Calculated results with some random noise added

Task: estimate the approximate r2SCAN result for C_{i} migration in fcc Pt.
Answer: E_mig for 3D diffusion 1 eV

Q: What does approximate HSE06 give for F incorporated on the O sublattice neighboring F incorporated on the O sublattice in α-Al2O3?
A: The (+2/0) transition level above the valence band is 6.75 eV.

Q: What does approximate HSE06 give for C incorporated on the O sublattice neighboring Ge incorporated on the In sublattice in bixbyite In2O3 [Ia-3]?
A: The association energy for C_{O}^{••} + Ge_{In}^{•} ⇌ (C_{O}–Ge_{In})^{•••} (positive means attraction) is 0.81 eV.

Task: estimate the approximate HSE06 result for a vacancy of Ca next to interstitial H in CaF2 [Fm-3m] (remark: the host may rearrange around v_Ca(0)).
Answer: association energy for neutral defects (positive means attraction) 6.42 eV